Estimates, from a fitted model

# ML-estimated band gap E_g [eV]; ML-estimated high-frequency dielectric constant
Rb2Hf6CuCl18 (R-3) 1.60, 4.90
Sn2.76In0.24N4 1.78, 6.6
Al1.8Ga0.2HgSe4 2.41, 6.4
Fe1.96Mg0.04O3 2.18, 6.6
Si0.2Se0.8O2 4.99, 3.69
Na2Ge0.4Sn1.6Te5 0.88, 8.9
Ce0.9Tb0.1O1.9 3.16, 5.5
ZnS0.17O0.83 2.89, 4.03